A fitted model's guesses for possibly hypothetical materials:

Calculations on amorphous As26Ge14Sb6La54 with ML-r²SCAN+rVV10 (remark: a learned potential made the glass) yield a tensile modulus of 49 GPa.
Calculations on W59Ta26Si15 glass with ML-r2SCAN meta-GGA (remark: a learned potential made the glass; the modulus is about 15% above a fully relaxed glass's) yield a tensile modulus of 217 GPa.
With ML-r2SCAN meta-GGA, we obtain for amorphous Bi11B89 (remark: a learned potential made the glass; the modulus is about 15% above a fully relaxed glass's) a tensile modulus of 154 GPa.
With ML-r²SCAN+rVV10, we obtain for amorphous (Al2O3)0.57(B2O3)0.36(K2O)0.07 (remark: a learned potential made the glass) a tensile modulus of 84 GPa.
With ML-r²SCAN+rVV10, we obtain for amorphous (GeO2)0.675(B2O3)0.272(Ta2O5)0.053 (remark: a learned potential made the glass) a tensile modulus of 41 GPa.
Calculations on Co66Ta15B19 glass with ML-r2SCAN meta-GGA (remark: a learned potential made the glass; the modulus is about 15% above a fully relaxed glass's) yield a tensile modulus of 191 GPa.
Calculations on amorphous Ge50Se33S17 with ML-r²SCAN+rVV10 (remark: a learned potential made the glass) yield a tensile modulus of 32 GPa.
Calculations on amorphous (SiO2)0.684(GeO2)0.28(B2O3)0.036 with ML-r²SCAN+rVV10 (remark: a learned potential made the glass) yield a tensile modulus of 57 GPa.
With ML-r²SCAN+rVV10, we obtain for amorphous Zn18As12Se70 (remark: a learned potential made the glass) a tensile modulus of 19 GPa.
Calculations on amorphous (Nb2O5)0.55(Bi2O3)0.45 with ML-r²SCAN+rVV10 (remark: a learned potential made the glass) yield a tensile modulus of 59 GPa.
Calculations on amorphous Ga20Ge37Te43 with ML-r²SCAN+rVV10 (remark: a learned potential made the glass) yield a tensile modulus of 39 GPa.
Calculations on amorphous Ge10In5S82Te3 with ML-r²SCAN+rVV10 (remark: a learned potential made the glass) yield a tensile modulus of 13 GPa.
With ML-r²SCAN+rVV10, we obtain for amorphous Hf0.76Al0.24O0.342N1.025 (remark: a learned potential made the glass) a tensile modulus of 175 GPa.
With ML-r2SCAN meta-GGA, we obtain for Ir44Co33Si11P12 glass (remark: a learned potential made the glass; the modulus is about 15% above a fully relaxed glass's) a tensile modulus of 160 GPa.
Calculations on amorphous In37Te6Se57 with ML-r²SCAN+rVV10 (remark: a learned potential made the glass) yield a tensile modulus of 32 GPa.
With ML-r²SCAN+rVV10, we obtain for amorphous La54Ta28Nb18 oxide (remark: a learned potential made the glass) a tensile modulus of 82 GPa.
With ML-r²SCAN+rVV10, we obtain for amorphous (ZrO2)0.837(Al2O3)0.163 (remark: a learned potential made the glass) a tensile modulus of 144 GPa.
With ML-r²SCAN+rVV10, we obtain for amorphous (HfO2)0.656(SiO2)0.188(TiO2)0.115(La2O3)0.042 (remark: a learned potential made the glass) a tensile modulus of 120 GPa.
With ML-r²SCAN+rVV10, we obtain for amorphous (Al2O3)0.321(SiO2)0.486(B2O3)0.107(BaO)0.086 (remark: a learned potential made the glass) a tensile modulus of 75 GPa.
Calculations on amorphous Fe57Ti4Si33N6 (mass density 2.060 g cm⁻³) with ML-r²SCAN+rVV10 (remark: a learned potential made the glass) yield a tensile modulus of 168 GPa.
Calculations on amorphous Ge37Sb39Te16Se8 with ML-r²SCAN+rVV10 (remark: a learned potential made the glass) yield a tensile modulus of 36 GPa.
Calculations on amorphous (SiO2)0.61(SnO2)0.32(HfO2)0.07 with ML-r²SCAN+rVV10 (remark: a learned potential made the glass) yield a tensile modulus of 74 GPa.
Calculations on amorphous (Ta2O5)0.304(Al2O3)0.261(La2O3)0.174(TiO2)0.261 with ML-r²SCAN+rVV10 (remark: a learned potential made the glass) yield a tensile modulus of 104 GPa.
With ML-r²SCAN+rVV10, we obtain for amorphous Al58Hf26Si16 oxide (remark: a learned potential made the glass) a tensile modulus of 136 GPa.